These calculated values have been blurred a little, so none is exact.

With approximate HSE06, the association energy (neutral pair from neutral constituents, > 0 is attractive) for an Al substitutional next to an In substitutional in diamond cubic silicon (No. 227) is about 1.0 eV.
With approximate PBE0, the trap level Et − Ev (0/+) for a substitutional Al impurity at the Si site next to a substitutional Al impurity at the Si site in hafnon (hafnium silicate) (remark: the host may rearrange around Al_Si–Al_Si(+1)) is about 0.93 eV.
As for the lead sulfide (100) (Fm3̄m)/cadmium tin phosphide (100) (I4̄2d) heterojunction, the valence-band edge of PbS above that of CdSnP₂ with approximate r²SCAN+rVV10 with HSE06 band edges comes out at about 1.09 eV.
The metastable trap level Et − Ev (6+/7+) obtained with approximate r2SCAN for a substitutional S impurity at the O site next to an interstitial H atom in monoclinic hafnium oxide (No. 14) (remark: S_O–H_i(+7) is lower with its parts further apart; S_O–H_i(+7) may not be converged; a level of S_O–H_i may be missing) is 0.8 eV.
Modelling C on O's site next to Ge on Zr's site in monoclinic ZrO2 (P21/c) with approximate r2SCAN, one finds that the minimum energy found with respect to the nearest pair for charge -2 and defect–defect distance 4.47 Å is 1.71 eV.
The predicted valence-band edge of K₀.₅Ag₀.₅TaO₃ above that of LaGaO₃ for the K₀.₅Ag₀.₅TaO₃–lanthanum gallate heterointerface, strained to SrTiO₃ (001), using approximate dielectric-dependent hybrid with spin–orbit coupling, is about 0.4 eV.
The short answer is that the approximate r2SCAN Eb (solute–vacancy, positive = attractive) for diffusion of Ta-site Ge via Ta vacancies in bcc tantalum is about 0.44 eV.
